However they are worded, all statements below give machine-learned estimates of the named method's results, not calculations or measurements. Some random noise has been added.

Note that the estimated HSE06 association energy (positive means attraction) for neutral pair from neutral constituents for Te on O's site next to interstitial Ta in rutile SnO2 (P42/mnm) is 0.4 eV.
Going by estimated HSE06, the pairing energy (> 0 is attractive) for neutral pair from neutral constituents for a Cr substitutional on Zn adjacent to a Pd substitutional on Zn in zinc-blende ZnS (#216) should be 1.4 eV.
For reference, the estimated HSE06 binding energy (neutral pair from neutral constituents, positive if bound) for Se on S's site next to interstitial Au in 2H-MoS2 (P63/mmc) is 0.2 eV.
Here the binding energy E_b (neutral defects, energy cost of separating the pair) for a Mg substitutional on In adjacent to a Fe interstitial (Mg_{In}–Feᵢ) in bixbyite indium oxide (Ia3̄) is given by estimated HSE06 as 3.17 eV.
Estimated binding energy (positive if they attract) (between neutral defects) for a N_O-Co_i pair in MgO (estimated HSE06): about 4.7 eV.
Estimated HSE06 predicts the binding energy Eb (neutral pair from neutral constituents, > 0 is attractive) for the N–S complex (N_i–S_O) in ferroelectric orthorhombic HfO2 to be 0.65 eV.
Applied to a pair made of Sb substituting for O and a N interstitial (Sb_{O}–Nᵢ) in rutile titanium dioxide (P4₂/mnm), estimated HSE06 gives the complex binding energy for neutral defects (isolated defects minus complex) as 3.0 eV.
The binding energy (positive if they attract) (between neutral defects) for the Ag_Ca–Al_i complex in calcium fluoride (Fm-3m), according to estimated HSE06, is about 7.9 eV.
We report the estimated HSE06 binding energy E_b (neutral defects, isolated defects minus complex) for a Na_i-Y_In pair in CuAu-I ordered In0.5Ga0.5As (an ordered alloy) as 0.5 eV.
Within the estimated HSE06 approximation, the pair binding strength (energy by which the neutral pair lies below its separate neutral constituents) for Ru on the Mo sublattice paired with a single Nb atom replacing Mo at nearest-neighbour distance in monolayer MoS2 takes the value 0.9 eV.
Next is C on O's site next to interstitial Li in rutile GeO2 (P42/mnm), where estimated HSE06 puts the E_b (energy released on pairing) for neutral pair from neutral constituents at 1.9 eV.
With exchange and correlation described by estimated HSE06, the pairing energy for neutral pair from neutral constituents (isolated defects minus complex) for the Ag-Hf pair (Ag_Mo–Hf_Mo) in 2H-MoS2 (P6_3/mmc, no. 194) is 0.6 eV.
For a Nb–Hf defect pair (Nb<sub>i</sub>–Hf<sub>B</sub>) in zinc blende boron monoarsenide, we find the estimated HSE06 complex binding energy (neutral pair from neutral constituents, positive means attraction) to be 2.1 eV.
The estimated HSE06 number for the pairing energy (neutral pair from neutral constituents, > 0 is attractive) of Cr on Zr's site next to Fe on Zr's site in HfZrO4 (Pc, an ordered alloy) is 1.45 eV.
With exchange and correlation described by estimated HSE06, the binding energy (positive if they attract) (between neutral defects) for Li at an interstitial site adjacent to B at an interstitial site in 4H-SiC (P6<sub>3</sub>mc) is 1.2 eV.
